ML-r²SCAN with HSE06's shift predicts that glassy Sn<sub>15.6</sub>Zn<sub>8.9</sub>In<sub>5.7</sub>W<sub>5.3</sub>O<sub>64.5</sub> (remark: a learned potential made the glass; this method failed a lab check) has a predicted Tauc bandgap Eg of 3.1 eV.
ML-r²SCAN with HSE06's shift predicts that melt-quenched amorphous Sb₀.₆₃S₀.₃₇ (remark: a learned potential made the glass; this method failed a lab check) has a predicted Tauc bandgap Eg of 0.5 eV.
ML-r²SCAN with HSE06's shift gives melt-quenched amorphous Si₀.₂₁As₀.₀₃Te₀.₅₃S₀.₂₃ (remark: a learned potential made the glass; this method failed a lab check) a predicted Tauc bandgap Eg of 0.9 eV.
ML-r²SCAN with HSE06's shift predicts that amorphous P82La11Si7 oxide (remark: a learned potential made the glass; this method failed a lab check) has a predicted Tauc bandgap Eg of 7.0 eV.
ML-r²SCAN with HSE06's shift gives melt-quenched amorphous Rh₀.₁₇P₀.₀₆Se₀.₇₇ (remark: a learned potential made the glass; this method failed a lab check) a predicted Tauc bandgap Eg of 1.4 eV.
ML-r²SCAN with HSE06's shift gives amorphous In54Ag36W10 oxide (remark: a learned potential made the glass; this method failed a lab check) a predicted Tauc bandgap Eg of 2.3 eV.
ML-r²SCAN with HSE06's shift predicts that amorphous B66Li34 oxide (remark: a learned potential made the glass; this method failed a lab check) has a predicted Tauc bandgap Eg of 7.3 eV.
ML-r²SCAN with HSE06's shift predicts that melt-quenched amorphous Ca₀.₃₉Se₀.₆₁ (remark: a learned potential made the glass; this method failed a lab check) has a predicted Tauc bandgap Eg of 2.6 eV.
ML-r²SCAN with HSE06's shift predicts that amorphous Ta61Hf39 oxide (remark: a learned potential made the glass; this method failed a lab check) has a predicted Tauc bandgap Eg of 4.8 eV.
ML-r²SCAN with HSE06's shift gives melt-quenched amorphous Hf₀.₇₂La₀.₁₉Si₀.₀₉O₁.₉₀₅ (remark: a learned potential made the glass; this method failed a lab check) a predicted Tauc bandgap Eg of 5.6 eV.
ML-r²SCAN with HSE06's shift predicts that melt-quenched amorphous SiBOxNy (Si:B = 92:8, O:N = 65:35) (remark: a learned potential made the glass; this method failed a lab check) has a predicted Tauc bandgap Eg of 5.3 eV.
ML-r²SCAN with HSE06's shift gives melt-quenched amorphous AlSiOxNy (Al:Si = 57:43, O:N = 69:31) (remark: a learned potential made the glass; this method failed a lab check) a predicted Tauc bandgap Eg of 5.3 eV.